# Estimates from a network trained on simulations for materials that may not exist

interface of AlPSb (Sb content 12.5%) with InGaP (In content 18.75%) on a (001) Si₀.₂₅Ge₀.₇₅ substrate by ML-HSE06 + SOC (remark: this method failed a lab check) → conduction band offset Ec(In₀.₁₈₇₅Ga₀.₈₁₂₅P) − Ec(AlP₀.₈₇₅Sb₀.₁₂₅) 0.44 eV
In₃AlBi₄ (space group P4̄2m, No. 111) by ML-r2SCAN+rVV10 → bulk elastic modulus 38.7 GPa
S₃TaN₄ (space group P6₃/mmc, No. 194) by ML-r2SCAN, quasi-harmonic to first order → mean linear thermal expansion coefficient at 300 K from r2SCAN 14.0 ppm/°C
amorphous Ge20P18Se62 by ML-r2SCAN+rVV10 (remark: a learned potential made the glass) → E_form -0.11 eV/atom
MoSi₂O₇ (space group Pnnm, No. 58) by ML-hybrid DFT (HSE06) → estimated energy gap 4.24 eV
BiAuTe (111) surface (space group C2/m, No. 12) by ML-r2SCAN+rVV10 → surface energy 0.42 J m⁻²
ScNbN₂ (101̄4) surface (space group R3̄m, No. 166) by an ML model of the study of adsorption in HSE06+D4 (starting from r2SCAN's structures) → Cl adsorption energy (HSE06+D4) -1.98 eV
InP (space group F4̄3m, No. 216), Mg atom occupying an In lattice site, under the most favorable growth conditions for the defect by ML-r2SCAN+rVV10 with HSE06 band edges (remark: further charges may be stable) → defect formation enthalpy with the Fermi energy at midgap 0.46 eV
interface of InGaP (In content 43.75%) with InAsP (P content 75%) on a (001) InP substrate by ML-HSE06 + SOC (remark: this method failed a lab check) → conduction band offset Ec(InAs₀.₂₅P₀.₇₅) − Ec(In₀.₄₃₇₅Ga₀.₅₆₂₅P) -0.31 eV
CsRb₂InCl₆ (space group R3, No. 146) by ML-hybrid DFT (HSE06) → estimated energy gap 5.23 eV
P(SeH)Se (space group R3m) by ML-r2SCAN+rVV10 → hole effective mass 0.82 m₀
CaZn₃P₈O₁₆ (space group I4₁/a, No. 88) by ML-r2SCAN+U → G-modulus 19.1 GPa
cubic YZn (100) on cubic copper (100), fit 4 by ML-r2SCAN+rVV10 (remark: this method failed a lab check) → work of separation W_sep 3.03 J m⁻²
Ag₂HgGeSe₂S₂ (100) surface (space group C2, No. 5) by ML-DFT (r2SCAN) → IP 5.28 eV
CuB2O4 (space group P-1) by ML-r2SCAN+U → effective mass of electrons 15.1 m₀
Ge₄₄Sn₁₆S₂₃Se₁₇ glass by ML-r2SCAN+rVV10 (remark: a learned potential made the glass) → modulus of elasticity 40.4 GPa